Surrogate-model predictions for real and hypothetical materials (not first-principles results).

- single-layer HfS2 supported on ZrC (100): ML-r²SCAN+rVV10 work per unit area to rigidly separate the interface 0.8 J/m2